crystal	space group	case	method	E_vac − E_VBM [eV]
AlInGaFeO6	P-1, #2	(110)-oriented surface	ML-r²SCAN+rVV10	6.0
BeGaSiBN4	I-4, #82	(110)-oriented surface	ML-DFT-r2SCAN	5.9
Ag2HgGeS4	Pc, #7	(010)-oriented surface	ML-DFT-r2SCAN	5.9
Pu2(CN2)3	C2/m, #12	(311)-oriented surface	ML-DFT-r2SCAN	4.3
ScAl6GaO12	R-3, #148	(0001)-oriented surface	ML-r²SCAN+U	6.6
Y3BaO6	P-1, #2	(1-10)-oriented surface	ML-DFT-r2SCAN	4.7
MgCuF4	C2/c, #15	(001)-oriented surface	ML-DFT-r2SCAN	7.6
Li3SbSe4	Pmn21, #31	(110)-oriented surface	ML-r²SCAN+rVV10	6.0
MgSb4	P41212	(103) surface	ML-DFT-r2SCAN	4.7
MgCdSe2	I-42d, #122	(102)-oriented surface	ML-r²SCAN+rVV10	6.3
BiGaF6	R-3, #148	(01-12)-oriented surface	ML-r²SCAN+rVV10	8.8
C24Zn20O2N8S16	P-1	(010) surface	ML-r²SCAN+rVV10	5.8
YV2SbO9	C2/c, #15	(010)-oriented surface	ML-r²SCAN+rVV10	8.2
Si3Te5S	P21/c, #14	(10-1)-oriented surface	ML-DFT-r2SCAN	5.3
LiGa(SeO3)2	I-42d, #122	(102)-oriented surface	ML-DFT-r2SCAN	6.8
SrLaAlO4 (LSAO)	Cmcm, #63	(010)-oriented surface	ML-DFT-r2SCAN	4.1
TiGe2O6	C2/c	(110) surface	ML-r²SCAN+rVV10	8.0
BaBiO2I	Cmcm, #63	(010)-oriented surface	ML-r²SCAN+rVV10	6.3
NaScGe2O6 pyroxene	-	(110)-oriented surface	ML-DFT-r2SCAN	7.3
Ag2InBTe4	I-4, #82	(100)-oriented surface	ML-DFT-r2SCAN	5.1
Ag7LiCr8Hf8S32	Fmm2, #42	(131)-oriented surface	ML-DFT-r2SCAN	5.5
InRhF6	R-3, #148	(01-12)-oriented surface	ML-DFT-r2SCAN	7.9
Cs4SnS4	P-43n, #218	(211)-oriented surface	ML-r²SCAN+rVV10	3.5
YSbO4	I41/a	(001) surface	ML-r²SCAN+rVV10	7.6